# Output of a DFT surrogate for materials that may not exist (not first-principles results)

## LiAgF₂ (112̄8) surface [P6₃/mmc]
ML-r²SCAN results
IP: 6.1 eV

## Ta2Se9 [P-1], (001) surface
ML-r²SCAN+rVV10 results
IP: 5.2 eV

## Li₃Y₃HfS₈ (1 1 0) surface [P2₁3]
ML-r²SCAN results
IP: 5.9 eV

## Ac2ReO5 [I4/m], (001) surface
ML-r²SCAN results
IP: 3.9 eV

## Be2Al3As3Te2 [R3m], (01-12) surface
ML-r²SCAN results
IP: 5.5 eV

## Ca3HgO4 [Pmmn], (100) surface
ML-r²SCAN results
IP: 4.4 eV

## BMn₅O₈ (0 1 1) surface [P2₁/c]
ML-r²SCAN results
IP: 4.5 eV

## K₃SbOS₃ (112̄0) surface [R3c]
ML-r²SCAN results
IP: 4.4 eV

## K₃Cd₂Cl₇ (1 0 0) surface [Cmc2₁]
ML-r²SCAN results
IP: 6.6 eV

## Ba₃V₂CoRe₂O₁₆ (0 0 1) surface [P1]
ML-r²SCAN results
IP: 5.6 eV

## Zn₃Hg₂S₅ (1 0 0) surface [C2]
ML-r²SCAN results
IP: 6.1 eV

## Be₂HfSiN₄ (0 1 0) surface [Pmn2₁]
ML-r²SCAN results
IP: 5.8 eV

## TmCuTe₂ (1 0 1) surface [P4mm]
ML-r²SCAN results
remark: 4f levels left out
IP: 4.9 eV

## K₂Li₂SiO₄ (1 0 1) surface [P1̄]
ML-r²SCAN results
IP: 3.9 eV

## LiFe(CO₃)₂ (0001) surface [R3̄]
ML-r²SCAN results
IP: 5.9 eV

## MgMo₂O₇ (0 1 1̄) surface [P1̄]
ML-r²SCAN results
IP: 8.4 eV

## HfO₂ (1 1 0) surface [I4/mmm]
ML-r²SCAN results
IP: 6.8 eV

## Ca₃LaP₃ (1 1 0) surface [I4̄m2]
ML-r²SCAN results
IP: 3.7 eV

## PbGeS2 [R3m], (11-20) surface
ML-r²SCAN+rVV10 results
IP: 4.7 eV

## Sr₂CdS₃ (0 1 0) surface [Pnma]
ML-r²SCAN results
IP: 4.4 eV

## Sr4(O2)H6 [C2/m], (001) surface
ML-r²SCAN+rVV10 results
IP: 4.4 eV

## KNa3Ag2P2 [Pm], (201) surface
ML-r²SCAN results
IP: 2.8 eV

## Li₂Tl₂NpS₄ (2 0 1̄) surface [C2/m]
ML-r²SCAN results
IP: 4.4 eV

## Ca4Si10O23F2 [P21212], (001) surface
ML-r²SCAN results
IP: 6.4 eV

## Ag₂MgSnTe₄ (1 0 2) surface [Pc]
ML-r²SCAN+rVV10 results
IP: 5.4 eV

## MgBe₂O₃ (1 0 0) surface [Cmc2₁]
ML-r²SCAN results
IP: 6.6 eV

## K₄ZnAs₂ (0001) surface [R3̄m]
ML-r²SCAN results
IP: 2.6 eV

## InYF₄ (0 0 1) surface [Pnna]
ML-r²SCAN+rVV10 results
IP: 5.3 eV

## PrB₂O₄Cl (1 1 1) surface [P2₁]
ML-r²SCAN results
remark: 4f levels left out
IP: 7.1 eV

## K₂HgSe₂ (2 1 3) surface [I4/mmm]
ML-r²SCAN results
IP: 4.4 eV

## Sr₃O₂Cl₂ (1 0 0) surface [C2/m]
ML-r²SCAN+rVV10 results
IP: 5.5 eV

## CaTi2SnO6 [Cmc21], (001) surface
ML-r²SCAN+U results
IP: 5.3 eV